Output of a DFT surrogate for real and hypothetical materials (not calculations)

| Compound | Space group | System | Functional | Result |
|---|---|---|---|---|
| BaRhZnGa | R3m | (11-20) surface | ML-RPBE | CO adsorption energy (RPBE) -1.6 eV |
| LaPd<sub>7</sub>Au<sub>4</sub> | P-1, triclinic | (12-2) surface | ML-r2SCAN | adsorption energy E<sub>ads</sub> of F at the r2SCAN level -1.0 eV |
| Cu<sub>3</sub>CrSe<sub>4</sub> | P-43m, cubic | (110) surface | ML-RPBE | RPBE adsorption energy of H 0.1 eV |
| Ni<sub>2</sub>GaGe<sub>2</sub> | P-3m1, trigonal | (0001) surface | ML-r2SCAN | adsorption energy E<sub>ads</sub> of F at the r2SCAN level -0.3 eV |
| Mg<sub>6</sub>TiO<sub>8</sub> | Fm-3m, cubic | (210) surface | ML-r2SCAN | adsorption energy E<sub>ads</sub> of N at the r2SCAN level 1.4 eV |
| La2Pd4Zn3 | C2/m | (201) surface | an ML model of the study of adsorption in HSE06+D4 (starting from r²SCAN's structures) | CO adsorption energy (HSE06+D4) -1.3 eV |
| Cu<sub>3</sub>Al<sub>14</sub>S<sub>24</sub> | Cm, monoclinic | (010) surface | an ML model of the study of adsorption in HSE06+D4 (starting from r²SCAN's structures) | HSE06+D4 adsorption energy of hydrogen -0.9 eV |
| TiV<sub>2</sub>C | Cmcm, orthorhombic | (021) surface | ML-r2SCAN | adsorption energy E<sub>ads</sub> of H at the r2SCAN level -1.3 eV |
| TaMnPd<sub>6</sub> | P4/mmm, tetragonal | (111) surface | an ML model of the study of adsorption in HSE06+D4 (starting from r²SCAN's structures) | HSE06+D4 adsorption energy of hydrogen -0.8 eV |
| Ni<sub>2</sub>PdB | Cmcm, orthorhombic | (010) surface | ML-RPBE | RPBE adsorption energy of N 0.5 eV |
| NiTe<sub>3</sub> | P-3m1, trigonal | (10-10) surface | ML-RPBE | RPBE adsorption energy of C 4.4 eV |
| Y<sub>4</sub>SnGeN | Cmcm, orthorhombic | (010) surface | ML-RPBE | RPBE adsorption energy of H -0.1 eV |
| Sc<sub>2</sub>Cd<sub>7</sub>InGa<sub>2</sub>Pd<sub>10</sub> | C2/m, monoclinic | (100) surface | ML-r2SCAN | adsorption energy E<sub>ads</sub> of F at the r2SCAN level -1.3 eV |
| Hf<sub>3</sub>Cu<sub>6</sub>Si<sub>3</sub>Mo<sub>2</sub> | R3m, rhombohedral | (10-11) surface | ML-r2SCAN | adsorption energy E<sub>ads</sub> of H at the r2SCAN level -1.0 eV |
| Li<sub>2</sub>MgGeTe<sub>4</sub> | I-4, tetragonal | (110) surface | ML-RPBE | RPBE adsorption energy of H 0.5 eV |
| HfMgZn<sub>3</sub>IrOs | P-4, tetragonal | (121) surface | ML-r2SCAN | adsorption energy E<sub>ads</sub> of F at the r2SCAN level -1.9 eV |
| HfPt3 | Pm-3m | (111) surface | ML-r2SCAN | adsorption energy E<sub>ads</sub> of O at the r2SCAN level 0.0 eV |
| YDy<sub>6</sub>S<sub>4</sub> | C2/m, monoclinic | (001) surface | an ML model of the study of adsorption in HSE06+D4 (starting from r²SCAN's structures) | CO adsorption energy (HSE06+D4) -3.4 eV |
| LuPO<sub>3</sub> | Pnma, orthorhombic | (121) surface | an ML model of the study of adsorption in HSE06 (starting from r²SCAN+rVV10's structures) | ΔE<sub>ads</sub>(CO) at the HSE06 level -0.4 eV |
| Pt4AgAu4 | I4/mmm | (001) surface | an ML model of the study of adsorption in HSE06 (starting from r²SCAN's structures) | O adsorption energy (HSE06) 2.9 eV |
| Zr7Ni8OsO24 | R-3 | (10-17) surface | ML-RPBE | RPBE adsorption energy of C 3.3 eV |
| V<sub>12</sub>Pt<sub>57</sub>Cu<sub>3</sub>Be | Cm, monoclinic | (001) surface | ML-RPBE | CO adsorption energy (RPBE) -1.2 eV |
| MnNiIn | P6<sub>3</sub>/mmc, hexagonal | (10-12) surface | an ML model of the study of adsorption in HSE06 (starting from r²SCAN's structures) | ΔE<sub>ads</sub>(CO) at the HSE06 level -1.7 eV |
| YBi<sub>12</sub>Ag<sub>6</sub>O<sub>14</sub>Si<sub>6</sub> | P4mm, tetragonal | (001) surface | ML-r2SCAN | r2SCAN E<sub>ad</sub>(CO) -0.5 eV |